Machine-learning estimates for materials that may not exist (not simulated directly):

Calculations on Au(111) bonded to Zr-terminated CaZrO3(010) with ML-r2SCAN+rVV10 with HSE06 band edges yield an electron barrier of 2.96 eV.
With ML-r2SCAN+rVV10, we obtain for P-62m Pd2Si(10-10) on Pmc21 AlInN2(010) [wurtzite (10-10)], fit 2 (remark: this method failed a lab check) a work of separation of 2.65 J/m².